Neural-network predictions (not first-principles results)

Y4CuGe8 (yttrium copper germanide) (Pmm2) was studied in ML-r²SCAN, where its plasma frequency equals 4.22 eV.